Calculated results with some random noise added

With approximate HSE, we obtain for a nearest-neighbor Ta_Hf–N_i pair in monoclinic HfO2 (remark: Ta_Hf–N_i can rearrange into a lower defect; N_i can rearrange into a lower defect) a binding energy (positive if they attract) (Ta_Hf(+1) + N_i(-1) → Ta_Hf–N_i(0)) of 0.23 eV.
Calculations on a nearest-neighbor Ti_Ga–O_i pair in beta-Ga2O3 with approximate HSE yield a transition level above valence band (+2/+1) of 0.33 eV.
With approximate HSE, we obtain for a nearest-neighbor As_N–Fe_Ga pair in hexagonal GaN a binding energy (positive if they attract) (As_N(+1) + Fe_Ga(0) → As_N–Fe_Ga(+1)) of 0.68 eV.
Calculations on a nearest-neighbor O_N–v_B pair in zinc-blende BN with approximate HSE yield a transition level above valence band (+1/0) of 0.95 eV.
With approximate HSE, we obtain for C on Si's site next to a vacancy of Si in alpha-quartz SiO2 in P3221 (remark: the host may rearrange around C_Si–v_Si(-1); C_Si–v_Si(-2) has rearranged away from the named sites; the host may rearrange around C_Si–v_Si(-2); C_Si–v_Si(-2) may not be converged; C_Si–v_Si can rearrange into a lower defect) a transition level above valence band (-1/-2) of 3.93 eV.
With approximate HSE, we obtain for a nearest-neighbor Mg_Si–H_i pair in 4H-SiC a binding energy (positive if they attract) (between neutral defects) of 3.54 eV.
Calculations on interstitial F diffusion in monoclinic ZrO2 in P2_1/c, No. 14 (1- charge state) with approximate r²SCAN (remark: The lowest form's or the saddle's largest moves, in the smaller cell and then in HSE06, add up to over 0.8 Å, so HSE06's value is less sure) yield a migration barrier (within the (1 0 0) plane) of 1.24 eV.
With approximate HSE, we obtain for a B_Ge center in alpha-quartz GeO2 (remark: the host may rearrange around B_Ge(+1)) a transition level above valence band (+1/0) of 0.22 eV.